Surrogate-model predictions.

Calculations on an AlPtGa(112) slab (Pnma, orthorhombic) with ML-DFT (r2SCAN) yield a work function of 4.52 eV.
With ML-DFT (r2SCAN), we obtain for a ScFeCo2Si2(101) slab (P2_1/m, monoclinic) a work function of 3.79 eV.